We used a machine-learned model to estimate what the named method would give for every value below; these are not calculations or measurements. Some random noise has been added.

The estimated HSE06 hybrid DFT number for the binding energy (positive if they attract) (between neutral defects) of C_Ge-Pt_i in rutile GeO2 is 3.7 eV.
Entry for rock salt-structured HfC(001) coated with Ag(001), with 1.1e15 N atoms per square centimetre at the boundary (remark: not checked against measurements): estimated r2SCAN meta-GGA relaxed interfacial work of separation = 0.9 J/m^2.
For interstitial Na at an interface site in the BaGe<sub>6</sub> (relaxed from COD 4341768)/Si(100) stack (remark: an idealized interface), we find the estimated r2SCAN meta-GGA minimum segregation energy (interface minus semiconductor interior, at the most favourable site) to be -2.1 eV.
Note that the estimated HSE06 hybrid DFT binding energy (positive if they attract) (between neutral defects) for Ge on Cd's site next to interstitial Hf in zinc-blende CdTe (F-43m) is 1.2 eV.
For Nb on Si's site next to Se on Ge's site in zinc-blende SiGe (F-43m, an ordered alloy), the binding energy (positive if they attract) (between neutral defects) at the estimated HSE06 hybrid DFT level of theory is 1.9 eV.
The entry for the nearest-neighbour pair of the Fe_Te substitutional defect and Cu on the Te sublattice in MoTe<sub>2</sub> monolayer records the estimated HSE06 hybrid DFT neutral complex binding energy as 0.8 eV.
Q: What is the estimated r2SCAN+rVV10 relaxed separation energy per unit area for Ru-terminated caesium chloride-structured RuSi(111) coated with Na(110), with 12.3 atoms/nm² of Mn at the boundary (remark: this method has passed no lab check, and failed one on pairs that react)? A: 1.7 J/m^2.
Estimated r2SCAN meta-GGA | a single Se atom replacing Si where Nb<sub>3</sub>Rh meets Si(110) (remark: an idealized interface) | segregation energy | -2.0 eV
Note that the estimated r2SCAN+rVV10 interfacial work of separation (both surfaces relaxed, impurity retained by the one that binds it more strongly) for Pt(111) on B-type pentoxide-structured Nb<sub>2</sub>O<sub>5</sub>(111) with 1/4 ML of C trapped beneath the film (remark: this method failed a lab check: a work of adhesion's change between two substrates) is 1.04 J/m^2.
The estimated r2SCAN meta-GGA minimum segregation energy (interface minus semiconductor interior, at the most favourable site) for the ReSi/Si(111) heterointerface hosting substitutional Be (remark: an idealized interface) is -1.6 eV.
Within estimated r2SCAN meta-GGA, the interfacial segregation energy for the H interstitial where Na meets Si(100) (remark: an idealized interface) comes to -1.61 eV.
Using estimated r2SCAN+rVV10, we find that the relaxed work of separation (cost per unit area of detaching the film, with the impurity on the more favourable face) for Ag(111) on rock salt-structured TiN(110) with B at a dose of 9.2e14 cm^-2 trapped beneath the film (remark: this method has passed no lab check, and failed one on pairs that react) is 2.02 J/m^2.
For the interface between Ta(110) and ZrO2-terminated cubic perovskite-structured BaZrO<sub>3</sub>(001) containing 1/4 ML of S (remark: this method failed a lab check: a work of adhesion's change between two substrates), the work of separation (relaxed separated slabs minus the joined interface, per unit area, with the impurity on its preferred side) at the estimated r2SCAN+rVV10 level of theory is about 0.8 J/m^2.
The work of adhesion (energy per area to part the interface into relaxed surfaces, leaving the impurity where the energy is lower) for the interface between Ru(0001) and Zr-terminated aluminium diboride-structured ZrB<sub>2</sub>(0001) containing 14.1 atoms/nm² of B (remark: not checked against measurements), according to estimated r2SCAN meta-GGA, is about 4.8 J/m^2.
Note on the bromine-sodium pair (Br$_\text{O}$–Na$_\text{i}$) in α-quartz GeO$_2$: association energy (neutral defects, energy released on pairing) with estimated HSE06 hybrid DFT is about 0.3 eV.
This section concerns Rh(001)/HfO<sub>2</sub>(001) (tetragonal zirconia type) with an amount of O equivalent to 0.56 ML between film and substrate (remark: this method failed a lab check: a work of adhesion's change between two substrates), whose separation energy per unit area (after relaxation, impurity kept on the side that minimizes the energy) in estimated r2SCAN+rVV10 is 1.5 J/m^2.
